A fitted model's guesses for possibly hypothetical materials:

Crystal & Symmetry & Case & Functional & Remark & Result \\
\hline
BFO4S & #143 & - & ML-r2SCAN & - & E-modulus 48.2 GPa \\
Ca2MgMoO6 & #26 & at 300 kelvin & ML-r2SCAN+U & - & lattice thermal conductivity at a grain size of 100 nm 2.57 W/(m K) \\
α-gallium(III) fluoride & - & - & ML-r2SCAN & - & atomic volume 11.4 Å3/atom \\
Al13ErHf3Rh3Y & #166 & - & ML-r2SCAN & - & interband imaginary permittivity ε″ at 5 eV 10.5 \\
Ba3Ca3Sn4Bi6 & P-6 & - & ML-r2SCAN+rVV10 & - & ρλ product along the best axis 34.9 ×10⁻¹⁶ Ω m² \\
Al2Cu2NiPdZr2 & #115 & - & ML-r2SCAN & - & interband imaginary permittivity ε″ at 1.25 eV 31.9 \\
C10H14FN5O5 & P21 & - & ML-r2SCAN + spin-orbit coupling & - & linear spin-splitting coefficient of the conduction band 0.0199 eV Å \\
DyMnS3 & #7 & - & ML-r2SCAN & 4f moments left out & bandwidth of the spin-wave dispersion 39 meV \\
Cr3Cu4Ag8Te4Se8 & P-4m2 & - & ML-r2SCAN & - & highest plasma frequency ωp in any direction 1.83 eV \\
N4P2Sn & #35 & Si dopant on a P site & ML-r2SCAN+rVV10, against HSE06's band edges & - & distance of the deepest charge transition level from the closer band edge 0.67 eV \\
F7Na2ScSr & #2 & - & ML-r2SCAN & - & highest zone-centre LO frequency 575 cm⁻¹ \\
GaPd2ScY & #119 & - & ML-r2SCAN & - & interband imaginary permittivity ε″ at 1 eV 33.0 \\
TlCeTe2 & R-3m & at 300 K & ML-r2SCAN+rVV10 & - & phonon thermal diffusivity Dph 1.12 mm²/s \\
orthorhombic BaH4O8P2 & - & - & ML-r2SCAN and HSE06 & - & αel 13.3 Å³ per formula unit \\
Sr2CaSe3 & P-3m1 & - & ML-r2SCAN+rVV10 & - & largest frequency gap in the phonon band structure 1 cm⁻¹ \\
Al4AuGa3Sr2 & #115 & - & ML-r2SCAN & - & bulk-to-shear modulus ratio 1.82 \\
TiGeSe3 & Pnma & - & ML-r2SCAN+rVV10 & - & ∂Eg/∂p -30 meV/GPa \\
As15Be10Ge4P5Si6 & #62 & - & ML-r2SCAN & - & highest zone-centre LO frequency 615 cm⁻¹ \\
Ba2NF (0001)/cubic CdS (100) & - & - & ML-r2SCAN+rVV10 with HSE06 band edges & - & CBO (Ba2NF − CdS) 1.56 eV \\
AsCu2O12TaV2 & #5 & - & ML-r2SCAN & - & mdh* 8.6 m₀ \\
AsB2Ru5Sc2 & #127 & - & ML-r2SCAN & - & resistivity–mean free path product along the worst axis 27.3 ×10⁻¹⁶ Ω m² \\
Cu2MgSnTe4 & I-42m & neutral Te vacancy & ML-r2SCAN+rVV10 & - & vacancy-induced Δμ_tot 0.001 μB \\
P4/nmm SnO(001) on P-4m2 AlInP2(100) [zincblende (110)], fit 2 & - & - & ML-r2SCAN+rVV10 with HSE06 band edges & - & CBO (SnO − AlInP2) -1.29 eV \\
Br2HgI2In4 & #121 & - & ML-r2SCAN + spin-orbit coupling & - & linear spin-splitting coefficient of the conduction band 0.3581 eV Å \\